Values estimated by a neural network for materials that may not exist (not first-principles results)

amorphous Ta93Ag7 oxide by ML-r2SCAN+rVV10 (remark: a learned potential made the glass) -> elastic modulus (E) 91 GPa